ML-r2SCAN with HSE06 band edges gives O vacancy in C15H9BrCl2O in P-1 (in the growth that favours it most) (remark: further charges may be stable) a formation energy with the Fermi level at midgap of 1.2 eV.

ML-r2SCAN predicts that Ni3Zr2Si5 in Ibam has a heat of formation of -0.7 eV atom⁻¹.

ML-r2SCAN predicts that Pd7GaB2Ni2 in I4/mmm has a predicted VBM–CBM gap of 0.0 eV.

ML-r2SCAN predicts that Au2PdSr6BaN2(100) in I4/mmm has a vacuum work function of 2.4 eV.

ML-r2SCAN gives ordered Mg0.5Zn0.5Cu2O4 in P-43m a resistivity ρ at 300 K of 45 micro-ohm cm.

ML-r2SCAN+rVV10 with HSE06 band edges predicts that orthorhombic Ta3N5 (110) on orthorhombic ZnGeN2 (010) has a valence band offset ΔEv (positive if lower in ZnGeN2) of 0.2 eV.

ML-r2SCAN gives CuRhRuTi in Pmmm a plasma frequency of 5.0 eV.

ML-r2SCAN predicts that amorphous Sn44Zn28Ga28 oxide (remark: a learned potential made the glass) has a total dielectric constant (electronic + ionic) of 14.